Estimated by a model fitted to DFT

{"formula": "AuSn(0001)/Sc2C(10-10)", "xc": "ML-estimated r²SCAN+rVV10", "W_sep [J m-2]": 3.1}
{"formula": "Immm V3B4(001) on P63/mmc Ti2AlC(0001)", "xc": "ML-estimated r²SCAN+rVV10", "W_sep [J m-2]": 4.4}
{"formula": "R-3m Sr2NI(11-20) on Pnma SnS(100)", "xc": "ML-estimated r²SCAN+rVV10", "W_sep [J m-2]": 0.6}
{"formula": "V2AlC(10-10)/Cu2SnTe3(010)", "xc": "ML-estimated r²SCAN+rVV10", "W_sep [J m-2]": 1.1}
{"formula": "1T'-MoTe2(001)/YbSi2(11-20)", "xc": "ML-estimated r²SCAN+rVV10", "W_sep [J m-2]": 0.7}
{"formula": "ZrIr3(100)/YPtSb(110)", "xc": "ML-estimated r²SCAN+rVV10", "remark": "this method failed a lab check: work of separation", "W_sep [J m-2]": 3.4}
{"formula": "Co(0001) bonded to ZrC(001)", "xc": "ML-estimated r²SCAN+rVV10", "remark": "this method has passed no lab check, and failed one on pairs that react", "W_sep [J m-2]": 3}
{"formula": "PtSb(10-10)/SrTiN2(001)", "xc": "ML-estimated r²SCAN+rVV10", "remark": "this method failed a lab check: work of separation", "W_sep [J m-2]": 0.7}
{"formula": "RuO2(100)/SnO2(110)", "xc": "ML-estimated r²SCAN+rVV10", "remark": "this method failed a lab check: work of separation", "W_sep [J m-2]": 1.1}
{"formula": "VNi3(101)/Cu2MgSiSe4(110)", "xc": "ML-estimated r²SCAN+rVV10", "remark": "this method failed a lab check: work of separation", "W_sep [J m-2]": 2.4}
{"formula": "Ca4Sb2O(001)/Ba4As2O(001)", "xc": "ML-estimated r²SCAN+rVV10", "W_sep [J m-2]": 0.6}
{"formula": "PtSn2(110)/Sb2Se3(100)", "xc": "ML-estimated r²SCAN+rVV10", "remark": "this method failed a lab check: work of separation", "W_sep [J m-2]": 0.5}
{"formula": "LiPd(0001)/Ti(0001)", "xc": "ML-estimated r²SCAN+rVV10", "W_sep [J m-2]": 4.6}
{"formula": "MgPd(111)/K3OI(100)", "xc": "ML-estimated r²SCAN+rVV10", "remark": "this method failed a lab check: work of separation", "W_sep [J m-2]": 1.3}
{"formula": "AlB2-type YSi2(10-10)/ZrC(100)", "xc": "ML-estimated r²SCAN+rVV10", "W_sep [J m-2]": 2.4}
{"formula": "LaTaO4(001)/YScO3(100)", "xc": "ML-estimated r²SCAN+rVV10", "W_sep [J m-2]": 1.7}